Crystal & Space group & Method & net spin moment [Bohr magnetons per atom] \\
\hline
Fe(SCP)2 & Pnma & ML-r2SCAN & 0.000 \\